cubic BaTaF7 (110) [Pa-3]
functional: ML-r2SCAN
VBM depth below vacuum: 9.46 eV

monoclinic K2BiPuS4 (001) [P2/m]
functional: ML-r2SCAN+rVV10
VBM depth below vacuum: 2.03 eV